Surrogate-model predictions for possibly hypothetical materials (not first-principles results).

Calculations on Ti₂CaSrO₆ [R3, rhombohedral] with ML-DFT-r2SCAN yield a r2SCAN Eg w/o SOC of 3.0 eV. Calculations on TlCsSbF₅ [P3, trigonal] with ML-DFT-r2SCAN yield a r2SCAN Eg w/o SOC of 4.7 eV. Calculations on TiAgSeS₂ [P1̄, triclinic] with ML-DFT-r2SCAN yield a r2SCAN Eg w/o SOC of 0.3 eV. With ML-DFT-r2SCAN, we obtain for MgSr₂Cs₃Cl₉ [P3̄m1, trigonal] a r2SCAN Eg w/o SOC of 6.0 eV. Calculations on Zn₃GaSn₇H₂₄Au₂₁N₁₆ [P1̄, triclinic] with ML-DFT-r2SCAN yield a r2SCAN Eg w/o SOC of 0.6 eV. With ML-DFT-r2SCAN, we obtain for InYBa₂O₅ [Cmc2₁, orthorhombic] a r2SCAN Eg w/o SOC of 3.1 eV. Calculations on Au₂Ga₃Al₃N₈ [Cm, monoclinic] with ML-DFT-r2SCAN yield a r2SCAN Eg w/o SOC of 0.7 eV. With ML-DFT-r2SCAN, we obtain for MnTlRbBr₄ [P2₁/m, monoclinic] a r2SCAN Eg w/o SOC of 3.9 eV.